Surrogate-model predictions

Compound, Case, Method, Remark, Result
alpha-Al2O3, nearest-neighbor pair of substitutional Sn on the Al sublattice and P replacing an O atom, ML-HSE06, shallow levels aren't counted, +1/0 level relative to the VBM 2.79 eV
m-HfO2, nearest-neighbor pair of a Ni interstitial and Sn on the Hf site, surrogate HSE06, shallow levels aren't counted, E(+3/+2) − E_VBM 1 eV